Estimated by a model fitted to DFT

Crystal & Space group & Case & Theory & Association energy for Sr_Hf(0) + Na_i(+1) → Sr_Hf–Na_i(+1) [eV] \\
\hline
monoclinic HfO2 & P21/c & extra Na atom between lattice sites paired with Sr substituting for Hf at nearest-neighbour distance & ML-estimated HSE06 & 0.34 \\